Rough figures, taken from calculations and perturbed at random.

For the metastable acceptor ionization energy (0/−1) of an interstitial hydrogen atom next to an oxygen-site vacancy (Hᵢ–V_O) in Cu₂O (Pn3̄m), approximate HSE06 yields about 0.75 eV.
The approximate HSE06 value of the pair binding energy (EF at the VBM, positive if bound) for Si on Ga's site next to interstitial F in wurtzite GaN (P63mc) (remark: Si_Ga–F_i(+2) can rearrange into a lower defect; F_i can rearrange into a lower defect) is -0.8 eV.
Method: approximate r²SCAN; property: relative energy when substituting for Ge in the bulk-like region of Ge (main interface site = 0); structure: zinc occupying the germanium site at the interface of GaAs grown on (001)-oriented germanium (1.55×10¹⁴/cm²); value: 0.5 eV.
When TiOs on Si(111) (remark: this method failed its lab check) is treated with approximate r²SCAN with HSE06 band edges, the n-SBH is about -0.09 eV.
Our approximate r²SCAN (VASP, relaxed) estimate of the change in electron barrier height (ΔΦB,n) for an atom of boron neighbouring 1 Ti in a cavity of the amorphous Ti₀.₅₀Si₀.₅₀ overlayer contacting the Si substrate (site 1 of sample 22) is about 0.1 eV.
As for vacancy-assisted diffusion of substitutional tungsten on silver sites in fcc Ag (remark: The lowest form has the vacancy as far from the guest as the definition allows, so they may repel, and be kept together only by the definition), the maximum saddle-point energy of jumps in which the solute moves with approximate r²SCAN comes out at 1.33 eV.
For the Ev(WSSe) - Ev(PtS₂) for the 2D heterostructure PtS₂/WSSe (remark: this method failed a lab check: barrier for holes), the approximate r²SCAN+rVV10 with HSE06 band edges value is 1.74 eV.
For P on Si's site in β-Si3N4 (P63/m), approximate HSE06 gives the metastable (+1/0) donor level above the valence band as about 4.30 eV.
For the upper-bound migration barrier for 3D percolation of Mgᵢ migration in θ-Al₂O₃ (+2 charge state), approximate r²SCAN yields 1.25 eV.
Evaluating the pair binding energy (EF at the CBM, positive if bound) for a zirconium atom occupying a gallium lattice site next to a silicon atom occupying a gallium lattice site (Zr_Ga–Si_Ga) in beta-Ga₂O₃ (C2/m) with approximate HSE06 gives 0.03 eV.
The approximate r²SCAN functional places the upper-bound migration barrier for 3D percolation for Sbᵢ migration in rhombohedral LiTaO₃ (+5 charge state) at 5.12 eV.
The (0/−1) acceptor level below the conduction band obtained with approximate HSE06 for an oxygen-site vacancy next to a nitrogen atom occupying an oxygen lattice site (V_O–N_O) in rhombohedral perovskite LaAlO₃ is 0.74 eV.
We consider O on N's site next to O on N's site in wurtzite GaN (P63mc), for which the approximate HSE06 pair binding energy (neutral defects, positive if bound) is about 0.01 eV.
